Estimated by a model fitted to DFT

## LaMg2(100) [Fd-3m] on PdAs2(110) [Pa-3]
surrogate r2SCAN+rVV10 results
work of separation: 3 J/m²

## ZnGeP2(101) [I-42d] on Zn2V2O7(110) [C2/m]
surrogate r2SCAN+rVV10 results
work of separation: 0.6 J/m²

## Immm K2PtS2(001) on I-42m NiSi3P4(100)
surrogate r2SCAN+rVV10 results
work of separation: 0.3 J/m²

## MoN(10-10) [P6_3mc] on Pt(110) [Fm-3m]
surrogate r2SCAN+rVV10 results
work of separation: 3.9 J/m²

## Im-3m K(110) on P42/mnm MgF2(110)
surrogate r2SCAN+rVV10 results
remark: this method failed a lab check: work of separation
work of separation: 0.5 J/m²

## CaGa2As2(10-14) [R-3m] on BaO2(001) [I4/mmm]
surrogate r2SCAN+rVV10 results
work of separation: 0.8 J/m²

## Ca(111) [Fm-3m] on InN(0001)A [P6_3mc]
surrogate r2SCAN+rVV10 results
remark: this method failed a lab check: work of separation
work of separation: 2.3 J/m²

## I41/amd WB(112) on Fd-3m LiGa(100)
surrogate r2SCAN+rVV10 results
work of separation: 2.7 J/m²

## MnPd(001) [P4/mmm] on Pt(100) [Fm-3m]
surrogate r2SCAN+rVV10 results
work of separation: 5.8 J/m²

## ScSe(100) [Fm-3m] on NbAs(001) [I4_1md]
surrogate r2SCAN+rVV10 results
work of separation: 2.3 J/m²

## SrHfO3(001) [Pnma] on YScO3(001) [Pnma]
surrogate r2SCAN+rVV10 results
work of separation: 3.5 J/m²

## P4/mmm FePd(001) on Cmcm Pd3Te2(010)
surrogate r2SCAN+rVV10 results
work of separation: 3.1 J/m²